Estimated by a model fitted to DFT

Task: estimate the estimated hybrid DFT (HSE06) result for Li_{Hf}-C_{O} in ferroelectric orthorhombic HfO2.
Answer: binding energy of the complex (neutral pair from neutral constituents, positive if bound) 7.87 eV

Task: estimate the surrogate hybrid DFT (HSE06) result for Nb_{Ga}-Mg_{Ga} in GaN.
Answer: binding energy of the complex ((Mg_{Ga}–Nb_{Ga})^{•} from Mg_{Ga}′ + Nb_{Ga}^{••}, positive if bound) 1.06 eV

Q: What does ML-predicted hybrid DFT (HSE06) give for the complex formed by a substitutional vanadium impurity at the Si site and a substitutional Pd impurity at the Si site in 4H-SiC in P63mc, #186?
A: The binding energy of the complex ((Pd_{Si}–vanadium_{Si})′ from Pd_{Si}′ + vanadium_{Si}^{×}, positive if bound) is 0.48 eV.